Estimated by a model fitted to DFT

| formula | functional | remark | interface separation energy [J m⁻²] |
|---|---|---|---|
| Tc (10-11) on an AlGaAs₂ (100) [zincblende (110)] substrate | ML-r²SCAN+rVV10 | this method failed a lab check: work of separation | 2.96 |